Estimates from a network trained on simulations for real and hypothetical materials (not simulated directly)

With ML-r2SCAN+rVV10, we obtain for Sr3AsN (Pm) (300 K) a κL along c of 1.4 W/mK.